# Approximate values from a learned model

Sc3MnNiBi3O14 (Ama2, No. 40) by ML-r2SCAN+U => mean phonon frequency 335 cm-1
YMgZrN3 (C2/m, No. 12) by ML-r²SCAN => mean phonon frequency 340 cm-1
Ca3Rh2Si3O12 (Ia-3d, No. 230) by ML-r²SCAN => mean phonon frequency 449 cm-1
BaMgTe2 (R-3m, No. 166) by ML-r2SCAN+rVV10 => mean phonon frequency 104 cm-1
quaternary Heusler TiFeCoAl by ML-r²SCAN => mean phonon frequency 278 cm-1
Dy3TcSe7 (P-1) by ML-r²SCAN => mean phonon frequency 134 cm-1
CoPt2O6 (P-31m) by ML-r2SCAN+U => mean phonon frequency 388 cm-1
Ag2CdTiTe2Se2 (Fmm2) by ML-r2SCAN+rVV10 => mean phonon frequency 124 cm-1